Estimates for ideal, clean interfaces

Formula & Method & Work of separation (WoS) [J/m2] \\
\hline
orthorhombic HfSi₂(010) grown on trigonal PtSe₂(0001) & ML-estimated r2SCAN+rVV10 & 1.71 \\